Crystal & Symmetry & Method & Remark & Result \\
\hline
ML Bi$_2$Te$_3$ contacted by 1T-TaS$_2$ & - & ML-r2SCAN+rVV10 & - & work of adhesion W$_{adh}$ for rigid separation 0.28 J/m2 \\
AlAs/GaP$_{1-x}$Sb$_x$ (x = 0.3125) heterostructure, pseudomorphic on Si$_{0.75}$Ge$_{0.25}$(001) & - & ML-HSE06 + SOC & this method failed a lab check & E$_v$(AlAs) - E$_v$(GaP$_{0.6875}$Sb$_{0.3125}$) -0.80 eV \\
RuSn$_{11}$O$_{24}$ & Pmmm, no. 47 & ML-DFT-r2SCAN & - & K$_0$ 213 GPa \\
bilayer CrSe2 & - & ML-r2SCAN+rVV10 & this method failed a lab check & energy per unit area required to separate the layers 0.441 J/m2 \\